Estimates for ideal, clean interfaces

ML-estimated r2SCAN+rVV10 gives a hexagonal Hf$_{5}$Ge$_{3}$(10$\bar{1}$1)/cubic CoGa(110) junction a work of separation of 3.14 J/m².
ML-estimated r2SCAN+rVV10 predicts that a cubic VN(100)/cubic CoSi(110) junction has a work of separation of 1.49 J/m².
ML-estimated r2SCAN+rVV10 predicts that F-43m ZnSe(111)B on P-3m1 Pr2O2S(0001) has a work of separation of 0.91 J/m².
ML-estimated r2SCAN+rVV10 predicts that a hexagonal MnAs(10$\bar{1}$0)/fcc Au(111) junction has a work of separation of 1.55 J/m².
ML-estimated r2SCAN+rVV10 gives a MAX-phase V$_{2}$GaC(10$\bar{1}$0)/Td-TaIrTe$_{4}$(001) junction a work of separation of 0.75 J/m².
ML-estimated r2SCAN+rVV10 gives a bcc Cs(111)/bcc Cr(111) junction a work of separation of 0.63 J/m².
ML-estimated r2SCAN+rVV10 gives a hexagonal NiSb(0001)/hexagonal Tm(0001) junction a work of separation of 3.81 J/m².
ML-estimated r2SCAN+rVV10 predicts that MoB(112) covered by Rh(001) (remark: this method has passed no lab check, and failed one on pairs that react) has a work of separation of 4.94 J/m².
ML-estimated r2SCAN+rVV10 gives a cubic GeTe(100)/monoclinic BiS$_{2}$(10$\bar{1}$) junction a work of separation of 0.71 J/m².
ML-estimated r2SCAN+rVV10 gives a CsCl-type ThTe(111)/orthorhombic Cu$_{3}$Sn(100) junction a work of separation of 2.24 J/m².
ML-estimated r2SCAN+rVV10 gives a tetragonal PdHg(111)/tetragonal SnO(001) junction (remark: this method failed a lab check: work of separation) a work of separation of 1.29 J/m².
ML-estimated r2SCAN+rVV10 gives P-6m2 WC(11-20) on P63/mmc Tm(10-10) a work of separation of 3.96 J/m².
ML-estimated r2SCAN+rVV10 gives R-3 CrGeTe3(0001) on Fm-3m CdF2(111) a work of separation of 0.45 J/m².
ML-estimated r2SCAN+rVV10 predicts that hexagonal TaS2 (0001) on top of cubic K2PtCl6 (100) (remark: this method failed a lab check: work of separation) has a work of separation of 0.2 J/m².
ML-estimated r2SCAN+rVV10 gives a tetragonal YSi$_{2}$(001)/orthorhombic ZrGe$_{2}$(010) junction a work of separation of 2.89 J/m².
ML-estimated r2SCAN+rVV10 gives a tetragonal Mo$_{5}$Si$_{3}$(110)/cubic LaRh$_{2}$(111) junction a work of separation of 3.4 J/m².
ML-estimated r2SCAN+rVV10 predicts that a cubic TiN(100)/tetragonal WSi$_{2}$(101) junction has a work of separation of 1.68 J/m².
ML-estimated r2SCAN+rVV10 predicts that P21/c NdCuS2(001) on Cmc21 Ag2GeS3(100) has a work of separation of 0.65 J/m².
ML-estimated r2SCAN+rVV10 predicts that a hexagonal Ru(10$\bar{1}$1)/B2 TbMg(110) junction has a work of separation of 3.92 J/m².
ML-estimated r2SCAN+rVV10 predicts that a hexagonal Pd$_{2}$Si(10$\bar{1}$0)/trigonal MgI$_{2}$(0001) junction (remark: this method failed a lab check: work of separation) has a work of separation of 0.45 J/m².
ML-estimated r2SCAN+rVV10 predicts that P6/mmm LaCu2(10-11) on P4/nmm SrHBr(001) (remark: this method failed a lab check: work of separation) has a work of separation of 0.33 J/m².
ML-estimated r2SCAN+rVV10 gives a rhombohedral Ba$_{3}$As$_{2}$O$_{8}$(0001)/tetragonal Rb$_{2}$HgO$_{2}$(001) junction a work of separation of 0.48 J/m².
ML-estimated r2SCAN+rVV10 gives a hexagonal AgCoO$_{2}$(0001)/trigonal AlPO$_{4}$(0001) junction a work of separation of 1.33 J/m².
ML-estimated r2SCAN+rVV10 gives a cubic SrMg(100)/WC-type MoP(10$\bar{1}$1) junction a work of separation of 2.58 J/m².